{"formula": "In(101) on a TiO2-terminated BaTiO3(001) substrate", "xc": "ML-r2SCAN+rVV10 with HSE06 band edges", "n-type barrier height [eV]": -0.09}
{"formula": "CoAl(110) on a LiTaO3(10−10) substrate", "xc": "ML-r2SCAN+rVV10 with HSE06 band edges", "n-type barrier height [eV]": 1.23}
{"formula": "TiN(001) on a MgGa2O4(001) substrate", "xc": "ML-r2SCAN+rVV10 with HSE06 band edges", "n-type barrier height [eV]": 0.45}
{"formula": "Ir(001) on a Ta2O5(111) substrate", "xc": "ML-r2SCAN+rVV10 with HSE06 band edges", "n-type barrier height [eV]": 1.56}
{"formula": "Au(111) on a rutile-type GeO2(101) substrate", "xc": "ML-r2SCAN+rVV10 with HSE06 band edges", "n-type barrier height [eV]": 0.58}
{"formula": "Au(111) on Y2O3(110) (bixbyite structure)", "xc": "ML-r2SCAN+rVV10 with HSE06 band edges", "n-type barrier height [eV]": 3.31}
{"formula": "Cu3Au(111) on WO3(−101) (monoclinic tungsten trioxide structure)", "xc": "ML-r2SCAN+rVV10 with HSE06 band edges", "n-type barrier height [eV]": 0.03}
{"formula": "Y(0001) on a LaAlO3(10−10) substrate", "xc": "ML-r2SCAN+rVV10 with HSE06 band edges", "n-type barrier height [eV]": 1.01}